Estimates from a network trained on simulations (not first-principles results).

Task: estimate the ML-r²SCAN result for the tantalum niobium tin carbide Ta3NbSn2C2 (P3m1, #156).
Answer: bulk elastic modulus 181 GPa

Task: estimate the ML-HSE06 with spin–orbit coupling result for ZnO/Al0.4375Ga0.5625N on GaN(0001) (remark: this method failed a lab check).
Answer: CBM of the second layer relative to the first layer 0.89 eV

Task: estimate the ML-r²SCAN result for the titanium hafnium gold carbide Ti2HfAuC (P4/mmm, #123).
Answer: plasma energy ħω_p 2.95 eV

Task: estimate the ML-r²SCAN+rVV10 result for the (211) surface plane of intermetallic Zr2Ti (I4/mmm, #139).
Answer: work function Φ 3.62 eV

Q: What does ML-r²SCAN give for U2Ir2In (P4/mbm)?
A: The bulk elastic modulus is 133 GPa.

Q: What does ML-r²SCAN give for Y2ZrGePd2Au6 (Pmm2, #25)?
A: The plasma energy ħω_p is 3.86 eV.

Task: estimate the ML-HSE result for K12ThIr3SeO16 (Pmc21).
Answer: predicted band gap Eg 1.85 eV

Q: What does ML-r²SCAN give for Ba6AsP2C3N5 (Pbam, #55)?
A: The hole mass is 1.05 mₑ.

Q: What does ML-r²SCAN with HSE06's shift give for a-B2O3–WO3 (41.8 mol% B2O3, 58.2 mol% WO3) (remark: a learned potential made the glass; this method failed a lab check)?
A: The predicted Tauc optical gap is 4.31 eV.

Task: estimate the ML-r²SCAN with HSE06 band edges result for Ti2Pd on SiGe(001) (remark: this method failed a lab check).
Answer: n-SBH 0.51 eV

Task: estimate the ML-r²SCAN result for Ta3TiNb2B4Rh2 (Pmn2_1, #31).
Answer: bulk elastic modulus 262 GPa

Task: estimate the ML-r²SCAN+rVV10 result for Fd-3m ZrMo2(111) on Pnma CaSnO3(001) (remark: this method failed a lab check).
Answer: W_sep 4.11 J/m²

Q: What does ML-r²SCAN give for intermetallic Ta5Cu6Rh3 (Pmmm, #47)?
A: The ΔHf is -0.18 eV/atom.

Task: estimate the ML-r²SCAN+rVV10 with HSE06 band edges result for cobalt(II) fluoride (100) on a hexagonal molybdenum disulfide (0001) substrate.
Answer: VBM of the film relative to the substrate -2.28 eV

Task: estimate the ML-r²SCAN result for the (10-11) surface plane of lead nickel iridium oxide Pb4NiIr3O14 (R-3m, #166).
Answer: surface energy 1.11 J/m²

Task: estimate the ML-r²SCAN+rVV10 result for nickel nitride (0001) deposited on SnF3(100) (remark: this method failed a lab check).
Answer: W_sep 0.85 J/m²